Calculated results with some random noise added

crystal  symmetry  system  method  remark  result
zincblende ZnS  -  diffusion of S-site O via S vacancies, q=+2  approximate HSE06  -  migration energy (Em) for three-dimensional transport 1.99 eV
polar orthorhombic HfO2  -  Ag_{i} diffusion, q=0, unpaired electrons: 1  approximate r²SCAN  -  migration energy (Em) parallel to [0 0 1] 0.99 eV
α-quartz GeO2  -  Sn_{i} diffusion, q=+2  approximate r²SCAN  -  migration energy (Em) parallel to [0 0 1] 0.31 eV
zincblende BN  -  La_{i} diffusion, q=+3  approximate HSE06  In r2SCAN a form with the displaced host atom further from the guest, or the host further rearranged, lies up to 1.0 eV below the lowest compact form  migration energy (Em) for three-dimensional transport 4.61 eV
GaN  -  Na_{i} diffusion, q=+1  approximate r²SCAN  -  migration energy (Em) parallel to [0 0 1] 2.73 eV
orthorhombic NiSi  -  diffusion of Ni-site Sn via Ni vacancies  approximate r²SCAN  -  migration energy (Em) parallel to [0 1 0] 2.27 eV
WSe2  P63/mmc  Hf migration by the interstitial mechanism, bulk 2H, charge +2, unpaired electrons: 2  approximate HSE06  r2SCAN's barrier changed by -0.15 eV from the smaller supercell to the larger, so it may not be converged in the cell's size  barrier to migration along the (0 0 1) plane 0.85 eV
zircon-type HfSiO4  -  As_{i} diffusion, q=+3  approximate r²SCAN  -  migration energy (Em) for three-dimensional transport 1.34 eV